NH₄B(Te₂O₄)(SO₄)·H₂O (P2₁/c) by ML-HSE06 → estimated Eg 5.2 eV
ordered BaSc₀.₅In₀.₅N₂(111) (P2/m), from the bulk band edges by ML-HSE06 → ionization energy 3.0 eV
Al with Ta in solid solution (550 K) by ML-r²SCAN → free energy change per solute atom on segregation from the bulk to grain boundaries -0.3 eV
Cl₅CsPd₂(011) (Pnma) by ML-r2SCAN+rVV10 → E_surf 0.2 J m⁻²
Al₀.₃₇₅Ga₀.₆₂₅As–Al₀.₂₅Ga₀.₇₅As₀.₄₃₇₅P₀.₅Sb₀.₀₆₂₅ heterointerface on a (001) InP substrate by ML-HSE06 + SOC (remark: this method failed a lab check) → valence band offset ΔEv (positive if lower in the second layer) 0.0 eV
β-AlGaO₃–β-Al₁.₅Ga₀.₅O₃ heterointerface on a (2̄01) β-Al₀.₅Ga₁.₅O₃ substrate by an ML model of a dielectric-dependent hybrid + SOC (remark: this method failed a lab check) → conduction band offset ΔEc (positive if lower in the first layer) 0.4 eV
Au₃La on a-ZrO₂ by ML-r²SCAN (remark: a learned potential made the glass) → unrelaxed work of adhesion 2.2 J m⁻²
BaCr₂Te₄(211) (I4/mmm) by ML-r²SCAN → vacuum work function 4.5 eV
HfN₂Sc (R3̄m) by ML-r²SCAN → electron-phonon resistivity at 300 K 11 uOhm cm
CuFSeSr (P4/nmm), Li atom occupying a Sr lattice site (Li_{Sr}), in the growth that favours it most by ML-r2SCAN with HSE06 band edges (remark: further charges may be stable) → formation energy ΔEf with the Fermi level at the center of the bandgap -0.2 eV
IrLi₂MnO₆ (C2) by ML-r2SCAN+U → ΔEf -1.6 eV per atom
LiSe₂Y(101̄1) (R3̄m) by ML-r2SCAN+D4 → ionization energy 5.4 eV
In₀.₀₆₂₅Al₀.₉₃₇₅As₀.₅₆₂₅P₀.₄₃₇₅–GaAs₀.₅P₀.₅ heterointerface on a (001) In₀.₂₅Al₀.₇₅As substrate by ML-HSE06 + SOC (remark: this method failed a lab check) → valence band offset ΔEv (positive if lower in the second layer) -0.5 eV
AsIn₂LiS₃ (P4₁22) by ML-r2SCAN+rVV10 (remark: without LO-TO splitting) → top zone-centre optical mode 373 cm-1
CuCd2InTe2Se2 (C2) by ML-r2SCAN+rVV10 → estimated Eg 0.4 eV
a-Ca₀.₇Sc₀.₃O₁.₁₅/GaN insulator-semiconductor interface by ML-r2SCAN with hybrid band edges (remark: a learned potential made the glass; this method failed a lab check) → conduction band offset (CBO, the insulator relative to the semiconductor) 1.4 eV